Estimated by a model fitted to DFT

crystal, theory, remark, work of separation [J/m^2]
LiPb(10-11) covered by HfB12(110), estimated r²SCAN+rVV10, -, 2.43
I4/mmm Gd2BiO2(103) on R-3 Ba2BiSbO6(10-14), estimated r²SCAN+rVV10, this method failed a lab check: work of separation, 1.51